Estimated by a model fitted to DFT

Compound	Theory	Remark	Work of separation [J/m²]
I41/amd WB(112) on Fm-3m TbN(100)	estimated r²SCAN+rVV10	this method failed a lab check: work of separation	2.34
P63/mmc PtSb(10-11) on Fm-3m PbTe(100)	estimated r²SCAN+rVV10	this method failed a lab check: work of separation	1.11